Approximate values from a learned model for known or invented materials:

According to ML-HSE, CoLaO3 (space group No. 15) has an ion-clamped dielectric constant of 5.9.
According to ML-HSE, RbSi3TaO9 (space group No. 188) has an ion-clamped dielectric constant of 2.7.